bismuth niobate in C2/m (at 300 K) was studied in ML-DFT-r2SCAN, where its median speed (heat carriers) equals 2.23 km/s. Pb<sub>2</sub>HgO<sub>2</sub>Br<sub>2</sub> in C2/m (at 300 K) was studied in ML-r²SCAN+rVV10, where its median speed (heat carriers) equals 1.29 km/s. Within ML-r²SCAN+rVV10, CsRb<sub>2</sub>Au<sub>3</sub>Se<sub>2</sub>S in Cmcm (at 300 K) is found to have a median speed (heat carriers) of 1.104 km/s. Pr<sub>3</sub>Pb<sub>2</sub>O<sub>7</sub>Cl<sub>3</sub> in P2<sub>1</sub> (at 300 K) was studied in ML-DFT-r2SCAN, where its median speed (heat carriers) equals 2.00 km/s. Within ML-DFT-r2SCAN, Ti<sub>3</sub>Au<sub>4</sub>Bi<sub>2</sub>Sb<sub>2</sub> in I-42m (at 300 K) is found to have a median speed (heat carriers) of 1.73 km/s. Ba<sub>2</sub>La<sub>3</sub>CrO<sub>8</sub> in P2<sub>1</sub>/c (at 300 K) was studied in ML-r²SCAN+U, where its median speed (heat carriers) equals 2.48 km/s. Cs<sub>2</sub>Ca<sub>11</sub>Br<sub>6</sub>N<sub>3</sub>Cl<sub>9</sub> in Pm-3m (at 300 K) was studied in ML-r²SCAN+rVV10, where its median speed (heat carriers) equals 2.08 km/s. sodium aluminate in P2<sub>1</sub>/c (at 300 K) was studied in ML-DFT-r2SCAN, where its median speed (heat carriers) equals 3.60 km/s. Sc2Ag2SeS3 in Cm (at 300 K) was studied in ML-DFT-r2SCAN, where its median speed (heat carriers) equals 2.10 km/s. VCrSnO6 in P42nm (at 300 K) was studied in ML-r²SCAN+U, where its median speed (heat carriers) equals 3.94 km/s. Within ML-DFT-r2SCAN, MgAl<sub>2</sub>GeP<sub>4</sub> in Pnma (at 300 K) is found to have a median speed (heat carriers) of 3.47 km/s. Within ML-r²SCAN+rVV10, TiP2O6H2 in P-3 (at 300 K) is found to have a median speed (heat carriers) of 3.36 km/s.